{"formula": "RuSb/β-Ga2O3(100) Schottky junction", "xc": "ML-r2SCAN with HSE06 band edges", "remark": "this method failed a lab check", "Schottky barrier to the conduction band [eV]": 1.02}
{"formula": "Zr3Au4Sn4", "sg": "I-42m, No. 121", "xc": "ML-r²SCAN", "electron effective mass m* [m_e]": 0.57}
{"formula": "a-Sb24Se6Te53Y17", "xc": "ML-r2SCAN with HSE06's shift", "remark": "a learned potential made the glass; this method failed a lab check", "predicted optical band gap (Tauc) [eV]": 1.02}
{"formula": "AgZrSbSe4", "sg": "Imma, No. 74", "xc": "ML-r²SCAN", "predicted VBM–CBM gap [eV]": 0.43}
{"formula": "LiTi5In6Sn3Te13", "sg": "P4/mmm, No. 123", "xc": "ML-r2SCAN+rVV10", "predicted VBM–CBM gap [eV]": 0.00}
{"formula": "La5AgGe2Te5", "sg": "Imm2", "xc": "ML-r²SCAN", "predicted VBM–CBM gap [eV]": 0.00}
{"formula": "a-SiO2 covered by Ta3V", "xc": "ML-r²SCAN", "remark": "a learned potential made the glass; this method failed a lab check", "effective work function of the metal on the dielectric [eV]": 4.01}
{"formula": "HgLu2S4", "sg": "Fd-3m, No. 227", "xc": "ML-HSE06", "predicted VBM–CBM gap [eV]": 1.25}
{"formula": "Ti2Au2C", "sg": "R-3m, No. 166", "xc": "ML-r²SCAN", "remark": "without LO-TO splitting", "ω_max(Γ) [1/cm]": 559}
{"formula": "amorphous Ge77B17Si6 oxide", "xc": "ML-r2SCAN+rVV10", "remark": "a learned potential made the glass", "Young's modulus (Y) [GPa]": 41.7}
{"formula": "Ti3ZnGa2", "sg": "P4/mmm", "xc": "ML-r²SCAN", "predicted VBM–CBM gap [eV]": 0.00}
{"formula": "Bi2CrSbS6", "sg": "R-3m, No. 166", "xc": "ML-r2SCAN+rVV10", "incompressibility [GPa]": 42.8}
{"formula": "NaSrAs3O9", "sg": "C2/c, No. 15", "xc": "ML-r2SCAN+rVV10, averaged at 300 K", "mean hole effective mass m_h* [m_e]": 5.3}
{"formula": "a-HfO2 covered by RuY", "xc": "ML-r²SCAN", "remark": "a learned potential made the glass; this method failed a lab check", "effective work function of the metal on the dielectric [eV]": 3.35}
{"formula": "Ba3Ti8BeCu2O22", "sg": "P4/ncc, No. 130", "case": "(001) facet, from the bulk band edges", "xc": "ML-HSE06", "ionisation energy [eV]": 6.66}
{"formula": "NdBeBi2ON3", "sg": "P31c", "xc": "ML-r²SCAN", "incompressibility [GPa]": 80}
{"formula": "P-3m1 NiTe2(0001) on Fm-3m SrTe(100)", "xc": "ML-r2SCAN+rVV10 with HSE06 band edges", "remark": "this method failed a lab check", "Schottky barrier to the conduction band [eV]": 1.70}
{"formula": "Ca(001) on Al2O3(11−20) (corundum structure)", "xc": "ML-r2SCAN+rVV10", "remark": "this method failed a lab check", "separation work [J/m²]": 1.42}
{"formula": "Ni8Bi7Pt", "sg": "P63/mmc", "xc": "ML-PBEsol + SOC", "electron-phonon resistivity at 300 K [micro-ohm cm]": 23.0}
{"formula": "NaTaO3 (sodium tantalum oxide)", "sg": "C2/m, No. 12", "case": "W_Ta defect", "xc": "ML-r2SCAN with HSE06 band edges", "remark": "further charges may be stable", "(+/0) level relative to the valence band maximum [eV]": 3.88}
{"formula": "ScTaAl3V3ZnPd3", "sg": "P4/mmm, No. 123", "xc": "ML-r²SCAN", "rigidity modulus [GPa]": 64}
{"formula": "NbCrP", "sg": "Pnma, No. 62", "case": "Cr_Nb–Nb_Cr double antisite, charge: 0", "xc": "ML-r²SCAN", "formation energy of a pair of neighbouring anti-site defects [eV]": 1.81}
{"formula": "Ti2VW", "sg": "P63/mmc, No. 194", "xc": "ML-GGA-PBEsol", "rigidity modulus [GPa]": 39.0}
{"formula": "KCuCl4", "sg": "I4/mcm, No. 140", "xc": "ML-r2SCAN+rVV10", "electron effective mass m* [m_e]": 2.35}